Rough figures, taken from calculations and perturbed at random

approximate HSE06 hybrid DFT gives the complex formed by a barium dopant on a hafnium site and interstitial lithium in monoclinic HfO2 [P21/c] (remark: at or just beyond a band edge in HSE06) a (-/3-) CTL below the CBM of -0.27 eV.